orthorhombic ordered Mg0.8Cd0.2S in Cmc21 | ML-r²SCAN | E_f -1.5 eV atom⁻¹